- GeEu2O2 (I4/mmm), neutral O vacancy, O-rich: ML-r2SCAN defect formation energy 5.55 eV
- Sr2TmNbO6 (P2_1/c, No. 14), (010) surface, from the bulk band edges: ML-r2SCAN (remark: 4f levels left out) ionisation energy 6.56 eV
- Mg5Zn4Hg2S11 (I4mm, No. 107): ML-r²SCAN+rVV10 enthalpy of formation -1.09 eV/atom
- monolayer Sb2Te3 on Re(10-10): ML-r²SCAN+rVV10 with HSE06 band edges (remark: this method failed a lab check) n-type Schottky barrier -0.10 eV
- Sb2Br4O13 (P2_12_12_1, No. 19): ML-r2SCAN ε_elec from r2SCAN 3.41
- Am(CO3)F (P-62m, No. 189): ML-r²SCAN+rVV10 shear modulus μ 47.2 GPa
- amorphous Si80Cu20 oxynitride with 15% N: ML-r²SCAN with HSE06's shift (remark: a learned potential made the glass; this method failed a lab check) predicted Tauc band gap 4.50 eV
- U2SbTe (P3m1): ML-r2SCAN predicted band gap E_g 0.00 eV
- melt-quenched amorphous Zn0.67Ge0.16W0.15Si0.02O1.48: ML-r2SCAN (remark: a learned potential made the glass) static dielectric constant ε_0 12.1
- Ca3V4O3F19 (Cc, No. 9): ML-r²SCAN+U enthalpy of formation -3.31 eV/atom
- MgAu deposited on ZnO(000-1): ML-r²SCAN with HSE06 band edges (remark: this method failed a lab check) n-type Schottky barrier 0.12 eV
- Ir2Si3 (P2_1/c, No. 14): ML-r2SCAN predicted band gap E_g 0.00 eV
- SnCo2 (P42/mnm), Co migration by the vacancy mechanism, path: the easiest: ML-r²SCAN on a learned potential's paths migration barrier 1.27 eV
- K6MnNb2Ru9O36 (R-3m, No. 166): ML-r2SCAN predicted band gap E_g 0.00 eV
- NaSrP3O9 (P-1, No. 2), V_O migration, ion charge: -2, path: the easiest: ML-r²SCAN on a learned potential's paths migration barrier 0.81 eV
- Ga2C4As2Sc2H16Se7 (C2/c, No. 15): ML-HSE06 predicted band gap E_g 3.23 eV